Throughout this document, values are a machine-learned model's estimates of what the named functional would produce, not calculations or measurements. Some random noise has been added.

With exchange and correlation described by ML-predicted HSE, the binding energy of the complex for neutral pair from neutral constituents (> 0 is attractive) for N on O's site next to interstitial Sc in ZrSiO4 (I41/amd) is 4.8 eV.
For the pair binding energy of tellurium at a site normally held by S and tellurium substituting for S in adjacent positions in the single-layer MoS2 lattice (remark: all defects neutral), ML-predicted HSE yields -0.1 eV.
Our ML-predicted HSE estimate of the pairing energy (neutral defects, energy released on pairing) for Bi on Si's site next to interstitial Zr in α-quartz SiO2 (P3221) is about 5.34 eV.
Going by ML-predicted HSE, the pairing energy (isolated neutral defects minus neutral pair, positive if bound) for the first-neighbour pair formed by a single niobium atom replacing W and substitutional boron on the W site in single-layer WS2 should be 1.0 eV.
The ML-predicted HSE data give the association energy (positive means attraction) for neutral pair from neutral constituents for interstitial Ni next to interstitial W in anatase TiO2 (I41/amd) as about 0.39 eV.
The ML-predicted HSE value of the pair binding energy (positive = bound) for neutral pair from neutral constituents for V_O–Au_Ti in rutile (titania) is 3.62 eV.
